Q: What does ML-r²SCAN give for AuCu3/gallium arsenide (110)?
A: The interface energy is 1.0 J/m².

Task: estimate the ML-r²SCAN result for RuGa on Cd2SeTe(001).
Answer: interface energy 0.8 J/m²

Task: estimate the ML-r²SCAN result for ScNi/zinc selenide (001).
Answer: interface energy -0.7 J/m²

Q: What does ML-r²SCAN give for PtZn/indium phosphide (110)?
A: The interface energy is 0.8 J/m².